Estimates from a network trained on simulations for possibly hypothetical materials (not calculations).

Q: What does ML-HSE06 give for the (100) surface of monoclinic YAgGe$_{2}$S$_{6}$ (space group C2/c, monoclinic) (from the bulk band edges)?
A: The ionization potential is 6.70 eV.

Task: estimate the ML-r2SCAN+U result for the (100) surface of Ni2SiO4 (space group Pnma) (from the bulk band edges).
Answer: ionization potential 5.69 eV

Q: What does ML-HSE06 give for the (10-14) surface of rhombohedral MgSnO$_{3}$ (space group R-3, rhombohedral) (from the bulk band edges)?
A: The ionization potential is 8.75 eV.

Q: What does ML-r2SCAN+U give for the (10-3) surface of BiW7(P2O7)8 (space group P-1) (from the bulk band edges)?
A: The ionization potential is 6.34 eV.

Q: What does ML-HSE06 give for the (010) surface of monoclinic Al$_{2}$HfS$_{5}$ (space group C2/m, monoclinic) (from the bulk band edges)?
A: The ionization potential is 6.83 eV.

Q: What does ML-HSE06 give for the (110) surface of tetragonal ZnFe$_{2}$Ni$_{3}$WO$_{10}$ (space group I4mm, tetragonal) (from the bulk band edges)?
A: The ionization potential is 6.86 eV.

Task: estimate the ML-HSE06 result for the (11-23) surface of MgZnSeS (space group R3m) (from the bulk band edges).
Answer: ionization potential 6.38 eV

Q: What does ML-HSE06 give for the (10-11) surface of rhombohedral K$_{2}$Na$_{2}$BeP$_{2}$ (space group R-3m, rhombohedral) (from the bulk band edges)?
A: The ionization potential is 2.69 eV.

Q: What does ML-HSE06 give for the (110) surface of Sn3GeO8 (space group P2) (from the bulk band edges)?
A: The ionization potential is 9.18 eV.

Q: What does ML-HSE06 give for the (0001) surface of rhombohedral Rb$_{4}$PtP$_{2}$ (space group R-3m, rhombohedral) (from the bulk band edges)?
A: The ionization potential is 2.19 eV.

Q: What does ML-HSE06 give for the (001) surface of triclinic Rb$_{2}$MoS$_{3}$ (space group P-1, triclinic) (from the bulk band edges)?
A: The ionization potential is 3.88 eV.

Task: estimate the ML-r²SCAN result for the (001) surface of monoclinic CaScGeN$_{3}$ (space group P2$_{1}$, monoclinic) (from the bulk band edges).
Answer: ionization potential 4.54 eV

Q: What does ML-r2SCAN+rVV10 give for the (0001) surface of trigonal SrMg$_{2}$P$_{2}$ (space group P-3m1, trigonal) (from the bulk band edges)?
A: The ionization potential is 3.97 eV.

Q: What does ML-HSE06 give for the (01-1) surface of SiAs2Se5 (space group P-1) (from the bulk band edges)?
A: The ionization potential is 5.90 eV.

Task: estimate the ML-HSE06 result for the (1110) surface of tetragonal Be$_{2}$Zn$_{3}$SeS$_{4}$ (space group I-4m2, tetragonal) (from the bulk band edges).
Answer: ionization potential 6.61 eV

Task: estimate the ML-HSE06 result for the (001) surface of monoclinic Sm$_{2}$TeSe$_{2}$ (space group P2$_{1}$/c, monoclinic) (from the bulk band edges) (remark: 4f levels left out).
Answer: ionization potential 5.58 eV

Task: estimate the ML-r²SCAN result for the (100) surface of tetragonal Sr$_{2}$InO$_{3}$F (space group P4/nmm, tetragonal) (from the bulk band edges).
Answer: ionization potential 4.08 eV

Q: What does ML-HSE06 give for the (10-14) surface of rhombohedral LiMgF$_{3}$ (space group R-3c, rhombohedral) (from the bulk band edges)?
A: The ionization potential is 10.85 eV.

Q: What does ML-r²SCAN give for the (010) surface of triclinic K$_{3}$SiO$_{3}$(NH$_{2}$) (space group P-1, triclinic) (from the bulk band edges)?
A: The ionization potential is 3.42 eV.

Task: estimate the ML-HSE06 result for the (10-2) surface of monoclinic SrS$_{2}$Te$_{2}$(P$_{2}$Te$_{7}$)$_{2}$ (space group P2$_{1}$/c, monoclinic) (from the bulk band edges).
Answer: ionization potential 5.33 eV

Task: estimate the ML-HSE06 result for the (11-23) surface of rhombohedral CuSnO$_{3}$ (space group R-3c, rhombohedral) (from the bulk band edges).
Answer: ionization potential 7.64 eV

Q: What does ML-HSE06 give for the (110) surface of orthorhombic CaGe$_{2}$Br$_{6}$ (space group Pnnm, orthorhombic) (from the bulk band edges)?
A: The ionization potential is 6.88 eV.

Task: estimate the ML-HSE06 result for the (20-1) surface of PtTeO4 (space group C2/c) (from the bulk band edges).
Answer: ionization potential 6.79 eV

Task: estimate the ML-HSE06 result for the (103) surface of tetragonal Sr$_{2}$ZnO$_{2}$Cl$_{2}$ (space group I4/mmm, tetragonal) (from the bulk band edges).
Answer: ionization potential 4.92 eV